# Predictions of a model fitted to DFT for materials that may not exist (not simulated directly)

With ML-r²SCAN, we obtain for trigonal SrZn2Ga7Rh5 (P3m1, No. 156) a speed of sound (longitudinal) of 4.41 km s⁻¹.
Calculations on tetragonal Sr2Au4Zn2Ga (I4/mmm, No. 139) with ML-r²SCAN yield a solar absorptance of an opaque sample of 29.2 %.
Calculations on tetragonal BaY2CoSe5 (I4/mcm, No. 140) with ML-r²SCAN yield a Debye temperature (Θ_D) of 269 K.
With ML-DD-RSH-CAM, we obtain for a substitutional F impurity at the Y site in cubic Y3Au3Bi4 (I-43d, No. 220) (remark: further charges may be stable) a donor ionization energy (+1/0) of 0.54 eV.
Calculations on orthorhombic HfSnS4 (Cmc2_1, No. 36) with ML-r2SCAN+rVV10 shifted to the HSE06 gap yield a photon energy at which the direct absorption coefficient reaches 10 μm⁻¹ of 2.68 eV.
Calculations on tetragonal La2PuAlSb5 (I-42d, No. 122) with ML-r²SCAN yield an absorptive part of the interband relative permittivity at 2 eV of 15.1.
Calculations on a F vacancy defect in cubic K2NiF6 (dipotassium hexafluoronickelate) (Fm-3m, No. 225) with ML-r2SCAN with HSE06 band edges (remark: further charges may be stable) yield a donor ionization energy (+1/0) of 3.09 eV.
With ML-r2SCAN+rVV10 with HSE06 band edges, we obtain for a Dy (10-11) (P6_3/mmc) contact on Ca2Al2O5 (010) (Ima2) (remark: this method failed a lab check; 4f levels left out) a p-SBH of 4.41 eV.
With ML-r2SCAN+U, we obtain for cubic CaMnFe4O8 (F-43m, No. 216) a Curie–Weiss θ of -302 K.
Calculations on triclinic Mn4Ni4Te3Se3O20 (P-1, No. 2) with ML-r2SCAN+U yield a volume per atom of 13.1 Å³ per atom.
Calculations on trigonal ErInZrO6 (P-31c, No. 163) with ML-r²SCAN yield a F_vib(200 K) of 48.2 meV per atom.
Calculations on Cr3Ga5W12Au (Pm) with ML-r²SCAN yield a solar absorptance of an opaque sample of 41.0 %.
Calculations on interstitial H in MgZn4S5 (P3m1) (in the growth that favours it most) with ML-r2SCAN with HSE06 band edges (remark: further charges may be stable) yield an energy of formation for net charge -1 with the electron chemical potential at the VBM of 4.20 eV.
Calculations on Sr2GaAlO5 (Ima2) with ML-r²SCAN yield an index of refraction of 1.85.
Calculations on the interface of CdZnO (Cd fraction 0.25) with InGaN (In fraction 0.1875), (0001) orientation, at the in-plane lattice constant of ZnO with ML-HSE06 with spin–orbit coupling yield a predicted band gap of In0.1875Ga0.8125N of 2.28 eV.
Calculations on R-3m CsICl2(01-12) on Pnma Sb2Se3(100) with ML-r2SCAN+rVV10 with HSE06 band edges yield a CBM of CsICl2 relative to Sb2Se3 of 0.68 eV.